Machine-learning estimates, not calculations

Formula & Symmetry & Case & Method & Result \\
\hline
baddeleyite-type hafnium oxide & - & (As_Hf + Se_O) complex & ML-predicted DFT-HSE06 & binding energy (positive if they attract) (As_Hf(+1) + Se_O(0) → As_Hf–Se_O(+1)) 1.46 eV \\
beta-gallium oxide & C2/m & (Nb_Ga + F_i) complex & estimated DFT-HSE06 & binding energy (positive if they attract) (Nb_Ga(0) + F_i(-1) → Nb_Ga–F_i(-1)) 0.48 eV \\
gallium nitride (GaN) & - & (H_i + O_i) complex & surrogate DFT-HSE06 & binding energy (positive if they attract) (H_i(+1) + O_i(0) → H_i–O_i(+1)) 0.94 eV \\